Surrogate-model predictions

At the ML-r²SCAN+rVV10 level, orthorhombic Ge₂ON₂(110) covered by cubic ZrO₂(110) shows a work of separation of 2.22 J/m². At the ML-r²SCAN+rVV10 level, β-K₂SO₄(100) covered by trigonal Sc₂C(0001) (remark: this method failed a lab check: work of separation) shows a work of separation of 0.47 J/m². According to ML-r²SCAN+rVV10, P213 PtAl(100) on Fm-3m MgS(100) (remark: this method failed a lab check: work of separation) has a work of separation of 0.71 J/m². At the ML-r²SCAN+rVV10 level, orthorhombic AgCuS(010) covered by cubic V₃Ge(110) (remark: this method failed a lab check: work of separation) shows a work of separation of 3.65 J/m². At the ML-r²SCAN+rVV10 level, hexagonal ZrNi₃(101̄1) covered by fcc Co(100) shows a work of separation of 4.04 J/m². At the ML-r²SCAN+rVV10 level, trigonal MgI₂(0001) covered by cubic Nb₃Pt(111) (remark: this method failed a lab check: work of separation) shows a work of separation of 0.66 J/m². According to ML-r²SCAN+rVV10, face-centered cubic Ag(110) covered by hexagonal LiPd(0001) has a work of separation of 2.13 J/m². At the ML-r²SCAN+rVV10 level, orthorhombic Y₃Ge₄(001) covered by orthorhombic MoP₂(111) shows a work of separation of 2.13 J/m².